ML estimates for materials that may not exist

We ran ML-r2SCAN on the (42-1) surface of MgB12C2 (C2/c) and found that its γ_surf is 2.99 J/m^2.
We ran ML-r2SCAN on the (101) surface of VMo12Ge23 (P1) and found that its γ_surf is 1.37 J/m^2.